{"compound": "Sm2OS2", "space_group": "P4/nmm", "system": "(001) surface", "method": "ML-r2SCAN+rVV10", "remark": "4f levels left out", "ionization energy [eV]": 6.17}
{"compound": "BeTiN2", "space_group": "Pmc21", "system": "(010) surface", "method": "ML-r2SCAN+rVV10", "ionization energy [eV]": 5.99}
{"compound": "La6O8Se", "space_group": "#148", "system": "(10-10) slab", "method": "ML-r²SCAN", "ionization energy [eV]": 4.36}
{"compound": "TiZnF5", "space_group": "#15", "system": "(20-1) slab", "method": "ML-r²SCAN", "ionization energy [eV]": 5.11}
{"compound": "AlZnAgSe3", "space_group": "#20", "system": "(001) slab", "method": "ML-r2SCAN+rVV10", "ionization energy [eV]": 5.97}
{"compound": "CdY2SrO5", "space_group": "#71", "system": "(013) slab", "method": "ML-r²SCAN", "ionization energy [eV]": 4.94}
{"compound": "IrSrKH6", "space_group": "#216", "system": "(111) slab", "method": "ML-r²SCAN", "ionization energy [eV]": 4.06}
{"compound": "Bi2PbO4", "space_group": "#166", "system": "(10-17) slab", "method": "ML-r²SCAN", "ionization energy [eV]": 4.72}
{"compound": "ordered Ba1.5Sr0.5MgWO6", "space_group": "#160", "system": "(11-20) slab", "method": "ML-r²SCAN", "ionization energy [eV]": 5.89}
{"compound": "In2MgS4", "space_group": "#227", "system": "(110) slab", "method": "ML-r2SCAN+rVV10", "ionization energy [eV]": 5.94}
{"compound": "YPS4", "space_group": "#15", "system": "(010) slab", "method": "ML-DFT-LDA", "ionization energy [eV]": 6.76}
{"compound": "MgCa4Sr5Te10", "space_group": "#166", "system": "(0001) slab", "method": "ML-r2SCAN+rVV10", "ionization energy [eV]": 5.25}
{"compound": "Rb2SiW3O12", "space_group": "P4332", "system": "(100) surface", "method": "ML-r²SCAN", "ionization energy [eV]": 6.52}
{"compound": "Cu4Ta4Na3Ge3O21", "space_group": "#1", "system": "(01-1) slab", "method": "ML-r²SCAN", "ionization energy [eV]": 5.71}
{"compound": "TiCaN2", "space_group": "#33", "system": "(100) slab", "method": "ML-r²SCAN", "ionization energy [eV]": 3.20}
{"compound": "CaLa2O6", "space_group": "P-31m", "system": "(0001) surface", "method": "ML-r²SCAN", "ionization energy [eV]": 5.38}